Estimates, from a fitted model

For each compound: ML-estimated bandgap [eV]; ML-estimated bulk modulus [GPa]
Ge$_{0.58}$Sn$_{0.42}$Sb$_{4}$Te$_{7}$ 0.37 34.6
Pb$_{0.9}$Sn$_{0.1}$Te$_{0.45}$Se$_{0.35}$S$_{0.2}$ 0.26 45.8
Na$_{2}$CdGe$_{2}$S$_{1.5}$Se$_{4.5}$ 2.45 24.1
Ag1.2Tl1.8PbBi3S7 0.74 42.1
Na$_{2}$ZnGeSe$_{4}$ 2.38 28.6
OS$_{0.94}$Cr$_{0.06}$ 2.52 16.5
InP0.9Sb0.1 1.12 66
CdAgAs 0.16 71